Task: estimate the ML-r2SCAN result for Hf5Si3 on CdTe(110).
Answer: interface energy E_int 0.77 J/m^2

Q: What does ML-r2SCAN give for MoRh3 on BeTe(110)?
A: The interface energy E_int is 1.04 J/m^2.

Q: What does ML-r2SCAN give for Ir2Si on GaAs(110)?
A: The interface energy E_int is 0.95 J/m^2.

Task: estimate the ML-r2SCAN result for an YGa2 contact on 4H-SiC(000-1).
Answer: interface energy E_int 1.69 J/m^2

Q: What does ML-r2SCAN give for a SrVO3 contact on AlAs(110)?
A: The interface energy E_int is -1.95 J/m^2.

Q: What does ML-r2SCAN give for a ScB12 contact on InGaP2(001)?
A: The interface energy E_int is 1.26 J/m^2.

Q: What does ML-r2SCAN give for Cd on AlN(000-1)?
A: The interface energy E_int is 1.74 J/m^2.

Task: estimate the ML-r2SCAN result for Yb3Si5 on 3C-SiC(001).
Answer: interface energy E_int 2.03 J/m^2

Q: What does ML-r2SCAN give for GdSi on AlGaN2(0001)?
A: The interface energy E_int is 0.58 J/m^2.

Q: What does ML-r2SCAN give for a FeB4 contact on β-Ga2O3(100)?
A: The interface energy E_int is 1.97 J/m^2.

Q: What does ML-r2SCAN give for a Pd2Si contact on SiGe(110)?
A: The interface energy E_int is 0.96 J/m^2.

Task: estimate the ML-r2SCAN result for NbRh on 6H-SiC(000-1).
Answer: interface energy E_int 0.87 J/m^2

Q: What does ML-r2SCAN give for an YAs contact on 6H-SiC(000-1)?
A: The interface energy E_int is 2.32 J/m^2.

Task: estimate the ML-r2SCAN result for an AuGa contact on AlN(10-10).
Answer: interface energy E_int 1.70 J/m^2

Task: estimate the ML-r2SCAN result for a La2Ni3 contact on 4H-SiC(0001).
Answer: interface energy E_int 0.98 J/m^2

Q: What does ML-r2SCAN give for a Ti3Pt contact on InAlAs2(110)?
A: The interface energy E_int is 0.36 J/m^2.

Task: estimate the ML-r2SCAN result for a RuB2 contact on In2AsP(001).
Answer: interface energy E_int 1.39 J/m^2

Task: estimate the ML-r2SCAN result for an Y5Ge3 contact on InP(110).
Answer: interface energy E_int -1.12 J/m^2

Q: What does ML-r2SCAN give for Hf2Pd on ZnO(0001)?
A: The interface energy E_int is -4.70 J/m^2.

Q: What does ML-r2SCAN give for a Hf2Cu contact on Si(111), with Sb segregated at the interface?
A: The interface energy E_int is 0.14 J/m^2.

Q: What does ML-r2SCAN give for a Re contact on GaP(110)?
A: The interface energy E_int is 1.33 J/m^2.

Q: What does ML-r2SCAN give for a NiSb contact on ZnSe(110)?
A: The interface energy E_int is 1.00 J/m^2.

Task: estimate the ML-r2SCAN result for a ZrAg contact on GaAs(100).
Answer: interface energy E_int -0.74 J/m^2

Q: What does ML-r2SCAN give for Mo2B on O-terminated diamond(110)?
A: The interface energy E_int is -0.71 J/m^2.

Task: estimate the ML-r2SCAN result for Sc3Si5 on SiGe(001).
Answer: interface energy E_int 0.79 J/m^2

Q: What does ML-r2SCAN give for a Ca contact on Ga2AsSb(110)?
A: The interface energy E_int is -2.99 J/m^2.

Task: estimate the ML-r2SCAN result for Sc on 3C-SiC(001).
Answer: interface energy E_int 0.21 J/m^2

Q: What does ML-r2SCAN give for a TaV2 contact on AlN(10-10)?
A: The interface energy E_int is 2.18 J/m^2.

Q: What does ML-r2SCAN give for a Hf3Si2 contact on InGaAs2(001)?
A: The interface energy E_int is 0.32 J/m^2.

Q: What does ML-r2SCAN give for Cu2Sb on Si(110), with segregated Mo?
A: The interface energy E_int is 0.80 J/m^2.

Task: estimate the ML-r2SCAN result for an ErPt3 contact on c-BN(110).
Answer: interface energy E_int 3.52 J/m^2

Q: What does ML-r2SCAN give for a Nb3Ga2 contact on Ga2AsSb(001)?
A: The interface energy E_int is 0.92 J/m^2.